# Surrogate-model predictions for possibly hypothetical materials

Calculations on CaZn(GeO3)2 (space group C2/c) with ML-r2SCAN+rVV10 shifted to the HSE06 gap yield a coefficient of direct absorption for 589 nm light of 0.0 per μm.